Estimated by a model fitted to DFT

ML-predicted HSE06 run on sapphire (Al2O3), first-neighbour pair formed by a single Sn atom replacing Al and one C atom in place of a host Al atom (remark: shallow levels aren't counted) finished: distance of the +2/+1 level below the conduction band = 3.73 eV
estimated HSE06 run on bixbyite In2O3, nearest-neighbour pair of the Be_In substitutional defect and Mg on the In sublattice (remark: shallow levels aren't counted) finished: depth of the -1/-2 level below the CBM = 0.92 eV
estimated HSE06 run on 4H-SiC, nearest-neighbor pair of a Zn atom occupying a C site and Ga in place of one Si atom (remark: shallow levels aren't counted) finished: E_C − ε(-2/-3) = 0.35 eV
ML-HSE06 run on wurtzite GaN, 1NN complex of Br on the N sublattice with a single Ga interstitial (remark: shallow levels aren't counted) finished: +5/+3 level below the conduction band minimum = 1.8 eV